Estimates, from a fitted model

Columns: ML-estimated room-temperature thermal conductivity [W/m·K]; ML-estimated melting point [K]; ML-estimated volume per atom [Å³]; ML-estimated Young's modulus E [GPa]; ML-estimated enthalpy of formation [eV atom⁻¹]
GeMnPd₂: 19.3 1366 14.69 78 -0.50
YScS₃: 1.84 1700 21.3 90 -2.28
CrAs2: 6.4 1324 16.08 200 -0.22
CsNaI2: 0.63 803 43.4 16 -1.64
MnLiO2Cl4: 1.69 437 19.78 25 -1.21
Ni₀.₇Ir₀.₃Si: 23.1 1390 12.64 230 -0.52
BSbTe₃: 1.12 773 29.0 30 0.00
Ta₃O₅ (P1): 4.76 2337 12.03 240 -2.69
Ca₄Nd₃ErO₁₀: 1.43 2189 14.83 160 -3.55
BSI: 4.44 642 27.6 20 -0.30
Rb₂SnBr₃I₃ (Fm3̄m): 0.454 712 38.8 14 -1.20
TlAu₃Cl₁₀: 0.75 446 26.7 17 -0.45
Ag₁.₉Li₀.₁TeO₄: 1.31 998 13.88 51 -0.79
EuFe₂ClS₄: 2.81 1230 21.9 47 -1.14
NaYCl₄: 1.39 836 26.8 23 -2.44